At the ML-r²SCAN level, HgAu2S4 (Fd-3m) shows a m_h* of 1.15 m_e.
According to ML-r²SCAN+rVV10 with HSE06 band edges, the rock salt-structured NaCl(001)–CuZn(110) interface has an n-SBH of 3.44 eV.
According to ML-r²SCAN on a learned potential's paths, V(Ba) migration in Ba4Nd2Cu2O9 (P-4n2) (ion charge: 2, path: the easiest) has a migration energy ΔE_m of 1.46 eV.
According to ML-HSE, the (132) surface of NaLiCuAsS4 (I-4) (from the bulk band edges) has an ionization potential of 6.14 eV.